These calculated values have been blurred a little, so none is exact

{"compound": "beta-trisilicon tetranitride", "system": "Al on the Si site neighboring an interstitial O atom", "method": "approximate HSE06", "binding energy Eb (isolated defects minus complex) for (Al_Si–O_i) (q = 0) formed from Al_Si (q = 0) + O_i (q = 0) [eV]": 0.59}